A fitted model's guesses for possibly hypothetical materials (not calculations):

* NpOBr (P4/nmm): ML-r2SCAN and PBEsol+U static dielectric constant 17
* NaCrTe2 (P63/mmc): ML-r2SCAN and r2SCAN+rVV10 static dielectric constant 14
* NbSbO4 (C2/c): ML-r2SCAN+U, with HSE06's ε∞ static dielectric constant 53
* Zr15OsO32 (P1): ML-r2SCANh static dielectric constant 21
* ErRh3Fe4O12 (Pca21): ML-r2SCAN+U and PBEsol+U static dielectric constant 24
* Ti3Ni3Sb4 (P-4n2): ML-r2SCAN+rVV10 static dielectric constant 39
* CoSbO4 (Cmmm): ML-r2SCAN+U and HSE06 static dielectric constant 11
* cesium platinum iodide (P-3m1): ML-r²SCAN static dielectric constant 8
* Mn2ZnCoGe4O12 (P-4m2): ML-r2SCAN+U, with HSE06's ε∞ static dielectric constant 11
* AgCaMnF6 (P-31c): ML-r2SCAN+U and HSE06 static dielectric constant 7
* LiSrInF6 (P312): ML-r2SCAN+U and HSE06 static dielectric constant 7
* Gd2MgO4 (I-4): ML-r²SCAN static dielectric constant 23